- KN3 in I4/mcm: ML-r2SCAN shifted to the HSE06 gap refractive index at 589 nm 1.7
- Mn$_{2}$Cs$_{2}$Se$_{3}$ in #15: ML-DFT-r2SCAN predicted least direct gap 2.3 eV